ZnPtF6 (01-12) grown on Bi2O2Se (101) by ML-r2SCAN+rVV10 with HSE06 band edges → band offset CBM(ZnPtF6) − CBM(Bi2O2Se) -0.14 eV
TlBiTe2 (10-14) grown on Si (100) by ML-r2SCAN+rVV10 with HSE06 band edges → band offset CBM(TlBiTe2) − CBM(Si) -0.79 eV
AlGa3N4 (010) [wurtzite (11-20)] grown on MgSiAs2 (001), lattice match 2 by ML-r2SCAN+rVV10 with HSE06 band edges → band offset CBM(AlGa3N4) − CBM(MgSiAs2) 0.42 eV
KH (100) grown on BiOBr (001), lattice match 2 by ML-r2SCAN+rVV10 with HSE06 band edges → band offset CBM(KH) − CBM(BiOBr) 4.27 eV
Pm-3m SrMnO3(111) on R-3m MgAl2Se4(0001) by ML-r2SCAN+rVV10 with HSE06 band edges → band offset CBM(SrMnO3) − CBM(MgAl2Se4) -0.61 eV
HgCdTe2 (001) [zincblende (100)] grown on SiGe (110) by ML-r2SCAN+rVV10 with HSE06 band edges → band offset CBM(HgCdTe2) − CBM(SiGe) -0.97 eV
Ba2ZnN2 (001) grown on InAs (111)A by ML-r2SCAN+rVV10 with HSE06 band edges → band offset CBM(Ba2ZnN2) − CBM(InAs) 0.89 eV
RbDyS2 (10-14) grown on AgCl (110) by ML-r2SCAN+rVV10 with HSE06 band edges (remark: 4f levels left out) → band offset CBM(RbDyS2) − CBM(AgCl) 1.11 eV